Surrogate-model predictions

ML-predicted HSE06 run on 4H-SiC, palladium in place of one carbon atom beside substitutional chlorine on the carbon sublattice finished: binding energy (positive if they attract) (Cl_C(+2) + Pd_C(0) → Cl_C–Pd_C(+2)) = 1.3 eV
ML-HSE06 run on monoclinic HfO2, In_Hf-N_i complex finished: defect-pair binding energy for In_Hf(-1) + N_i(+2) → In_Hf–N_i(+1) = 0.93 eV
ML-estimated HSE06 run on β-Ga2O3, nearest-neighbor pair of a Ga_i interstitial and substitutional Ta on the Ga sublattice finished: binding energy (positive if they attract) (Ta_Ga(+1) + Ga_i(+2) → Ta_Ga–Ga_i(+3)) = 0.37 eV
ML-predicted r2SCAN run on Al2O3 (R-3c), Cl interstitial [+3], corundum finished: energy barrier for diffusion (excluding formation) = 2.61 eV